| crystal | space group | method | bulk over shear modulus |
|---|---|---|---|
| O6 Rh1 Sc2 Y1 | R3 | ML-r2SCAN+U | 2.56 |
| Hf1 O6 Pt1 Ti1 | P312 | ML-r2SCAN+U | 2.27 |
| Ag3 Al4 La4 Sn1 Zn4 | Pmmn | ML-r²SCAN | 1.83 |
| Ca1 Ni4 Zn1 | Cmmm | ML-r²SCAN | 2.07 |